Estimates for ideal, clean interfaces

MoGe2(101)/LaSb(100) interface
functional: ML-r²SCAN+rVV10
work of separation: 1.61 J/m^2

Sr2PdO3(001)/HgF2(110) interface
functional: ML-r²SCAN+rVV10
work of separation: 1.56 J/m^2

SrMg2N2(10-11)/ScPO4(110) interface
functional: ML-r²SCAN+rVV10
work of separation: 0.64 J/m^2

ThRh3(110)/TaB(010) interface
functional: ML-r²SCAN+rVV10
work of separation: 5.72 J/m^2

NbRh3(100)/cubic CsPbBr3(100) interface
functional: ML-r²SCAN+rVV10
remark: this method failed a lab check: work of separation
work of separation: 1.44 J/m^2

P63/mmc PtSn(10-10) on Pm-3m ScF3(110)
functional: ML-r²SCAN+rVV10
remark: this method failed a lab check: work of separation
work of separation: 0.37 J/m^2

P-6m2 TaN(10-10) on Pa-3 PtAs2(110)
functional: ML-r²SCAN+rVV10
remark: this method failed a lab check: work of separation
work of separation: 0.97 J/m^2

Ti(10-11)/Ti6O(0001) interface
functional: ML-r²SCAN+rVV10
work of separation: 4.51 J/m^2